Machine-learning estimates, not calculations

| crystal | symmetry | case | theory | complex binding energy with E_F at mid-gap [eV] |
|---|---|---|---|---|
| HfO2 | Pca21 | S on O's site next to Ti on Hf's site | ML-estimated HSE06 | 0.79 |